Machine-learning estimates (not calculations).

With ML-r²SCAN, we obtain for Tc2KCs3O8 (C2/m) an effective hole mass of 12 m0. With ML-r2SCAN+rVV10 with HSE06 band edges, we obtain for the Ti2CCl2–BiOI monolayer interface (remark: this method failed a lab check) an n-type barrier height of 0.0 eV. With ML-r2SCAN+rVV10, we obtain for HfTe (P4/nmm) a modulus of elasticity in shear of 36 GPa. Calculations on an Au_{O} center in NbTmBa2O6 (Fm-3m) with ML-r2SCAN with HSE06 band edges (remark: further charges may be stable; 4f levels left out) yield a (+1/0) donor level above the valence band of 2.8 eV.